formula & symmetry & functional & ε$_{s}$ \\
\hline
Rb16CaZn7SiSn7 & Cmcm & ML-HSEsol & 13 \\
Y3MoO6 & R-3 & ML-r2SCAN & 12 \\
RaMo$_{3}$O$_{10}$ & P2$_{1}$/c & ML-r2SCAN & 21 \\
NiAl$_{8}$W$_{7}$O$_{32}$ & C2 & ML-r2SCAN+U and HSE06 & 21 \\